In place of calculations or measurements, all entries below give a machine-learned model's estimate of what the named method would yield. Some random noise has been added.

Q: What is the ML-estimated hybrid DFT (HSE06) binding energy (positive if they attract) (between neutral defects) for the P-O pair (P<sub>O</sub>–O<sub>i</sub>) in C-type Sc<sub>2</sub>O<sub>3</sub>? A: 2.63 eV.
For reference, the ML-estimated hybrid DFT (HSE06) binding energy (positive if they attract) (between neutral defects) for the Cu_Hf–Ti_i center in HfO2 (Pca21, No. 29) is 7.4 eV.
Result for a pair made of a Re-for-In substitution and the Ru interstitial (Re_In–Ruᵢ) in ZB InP, ML-estimated hybrid DFT (HSE06) level, binding energy E_b (> 0 is attractive) for neutral defects: 1.46 eV.
Modelling the chromium–copper complex (Cr(i)–Cu(i)) in 4H-CSi with ML-estimated hybrid DFT (HSE06), one finds that the binding energy (positive if they attract) (between neutral defects) is 1.2 eV.
What does ML-estimated hybrid DFT (HSE06) give for the binding energy (neutral pair from neutral constituents, positive if bound) of the Br–C complex (Br(Te)–C(i)) in zinc telluride? 1.5 eV.
Modelling the cobalt adatom paired with one molybdenum atom adsorbed on the sheet at nearest-neighbour distance in monolayer WS₂ with ML-estimated hybrid DFT (HSE06), one finds that the pair binding energy (neutral charge states, negative if unbound) is 1.09 eV.
ML-estimated hybrid DFT (HSE06) Eb (neutral pair from neutral constituents, isolated defects minus complex) for the carbon-rhenium pair (C_Mo–Re_Mo) in molybdenite (MoS2) (P63/mmc): about 0.4 eV.
Question: For In-site Zr neighboring O-site N (ZrIn–NO) in monoclinic InGaZnO$_4$ (P2/m, No. 10, ordered alloy), what is the association energy for neutral pair from neutral constituents (energy released on pairing) in ML-estimated hybrid DFT (HSE06)? Answer: about 2.02 eV.
